* MgAgTlCl6 (magnesium silver thallium chloride) [#163]: ML-r2SCAN+rVV10 DFT+SOC formation energy -1.30 eV atom⁻¹
* Nd2Zn5Sn [Cmcm]: ML-DFT (r2SCAN) DFT+SOC formation energy -0.50 eV atom⁻¹
* SrZn2SnSe3S [#38]: ML-r2SCAN+rVV10 DFT+SOC formation energy -1.08 eV atom⁻¹
* LaCaAuTe3 (lanthanum calcium gold telluride) [#11]: ML-r2SCAN+rVV10 DFT+SOC formation energy -1.37 eV atom⁻¹